ML-r²SCAN gives Na2DyReO6 (P21/c) (remark: without LO-TO splitting) a highest optical phonon frequency at Γ of 872 cm⁻¹.
ML-r2SCANh gives CeBiSe₃ (P2₁/c, #14) (remark: without LO-TO splitting) a highest optical phonon frequency at Γ of 197 cm⁻¹.
ML-r²SCAN predicts that YO₂ (P6₃/mmc, #194) (remark: without LO-TO splitting) has a highest optical phonon frequency at Γ of 928 cm⁻¹.
ML-r2SCAN+U predicts that Ni3V2O8 (Cmce) (remark: without LO-TO splitting) has a highest optical phonon frequency at Γ of 888 cm⁻¹.